Estimated by a model fitted to DFT

| crystal | system | theory | binding energy (positive if they attract) (Ga_Cu(0) + Sc_Cu(+1) → Ga_Cu–Sc_Cu(+1)) [eV] |
|---|---|---|---|
| cuprite (cuprous oxide) | Ga(Cu)-Sc(Cu) associate | estimated DFT-HSE06 | 0.25 |